compound  space group  case  functional  remark  ε(+1/0) − E$_v$ [eV]
K$_3$NbTe$_4$  P-43m  point defect K$_{\mathrm{Nb}}$  ML-r²SCAN+rVV10 with HSE06 band edges  further charges may be stable  0.49
Zn$_3$SeS$_2$  Cc  point defect Ru$_{\mathrm{Zn}}$  ML-r²SCAN with HSE06 band edges  further charges may be stable  1.09
tetragonal Zn$_2$TiO$_4$  -  point defect H$_{\mathrm{i}}$  ML-DFT-HSE06  further charges may be stable  3.58
La$_3$DyTh$_2$In$_2$O$_{13}$  P4/nmm  point defect F$_{\mathrm{O}}$  ML-r²SCAN+rVV10 with HSE06 band edges  further charges may be stable; 4f levels left out  4.30
AuGeAs  C2  point defect Se$_{\mathrm{As}}$  ML-r²SCAN with HSE06 band edges  further charges may be stable  0.43
Mg4Se3S  Pmn21  Cl on Se's site  ML-DFT-HSE06  further charges may be stable  3.73
CdSe  F-43m  point defect Br$_{\mathrm{Se}}$  ML-r²SCAN+rVV10 with HSE06 band edges  further charges may be stable  1.49
ordered Ba$_2$Ge$_{0.5}$Si$_{0.5}$  R-3m  point defect Si$_{\mathrm{Ge}}$  ML-DFT-HSE06  further charges may be stable  0.11
BaO  P63/mmc  F on O's site  ML-DD-RSH-CAM  further charges may be stable  4.87
MgGeP2  I-42d  P vacancy  ML-DD-RSH-CAM  further charges may be stable  0.83
MgO  Fm-3m  Co on Mg's site  ML-DFT-HSE06  further charges may be stable  1.72
SrCu2GeS4  P3221  Cr on Cu's site  ML-r²SCAN with HSE06 band edges  further charges may be stable  1.06
polar orthorhombic HfO$_2$  Pca2$_1$  point defect Fe$_{\mathrm{Hf}}$  ML-DFT-HSE06  further charges may be stable  0.59
weberite-type Ca$_2$Sb$_2$O$_7$  -  point defect Si$_{\mathrm{Sb}}$  ML-DFT-HSE06  further charges may be stable  0.60
Si  Fd-3m  point defect Pt$_{\mathrm{i}}$  ML-DFT-r2SCAN  further charges may be stable  0.34
LiNbN2  I-42d  Ni on Li's site  ML-r²SCAN with HSE06 band edges  further charges may be stable  2.08
ordered MgGe$_{0.5}$Si$_{0.5}$P$_2$  I-4  point defect V$_{\mathrm{P}}$  ML-r²SCAN with HSE06 band edges  further charges may be stable  1.01
Sr$_2$ScGaS$_5$  Cmc2$_1$  point defect Zr$_{\mathrm{Sc}}$  ML-DFT-HSE06  further charges may be stable  2.36
PtSnSe  Pca2$_1$  point defect Cl$_{\mathrm{Se}}$  ML-r²SCAN with HSE06 band edges  further charges may be stable  0.61
AlWO$_4$  C2/m  point defect N$_{\mathrm{O}}$  ML-DFT-HSE06  further charges may be stable  0.97
ZrSiO$_4$  I4$_1$/a  point defect Nb$_{\mathrm{Zr}}$  ML-DFT-HSE06  further charges may be stable  3.21
Bi$_2$S$_3$  C2/m  point defect Bi$_{\mathrm{S}}$  ML-DFT-HSE06  further charges may be stable  1.26
Cu2InGaO4  P-3m1  Fe on Ga's site  ML-r²SCAN with HSE06 band edges  further charges may be stable  0.39
HfZr$_2$Ni$_4$Sb$_4$  I-42m  point defect V$_{\mathrm{Zr}}$  ML-DD-RSH-CAM  further charges may be stable  0.24